ML estimates for possibly hypothetical materials (not calculations).

Pd(001) coating on ZrSi2(001)
functional: ML-r2SCAN+rVV10
remark: this method failed a lab check
interface separation energy: 4.67 J m⁻²

Ba(110) coating on B-ended Mo2B(001)
functional: ML-r2SCAN+rVV10
remark: this method failed a lab check
interface separation energy: 2.09 J m⁻²

W(110) on Ti-ended PbTiO3(100) (tetragonal perovskite structure)
functional: ML-r2SCAN+rVV10
remark: this method failed a lab check
interface separation energy: 2.28 J m⁻²

V(110) coating on Pd2Si(11−21)
functional: ML-r2SCAN+rVV10
remark: this method failed a lab check
interface separation energy: 4.17 J m⁻²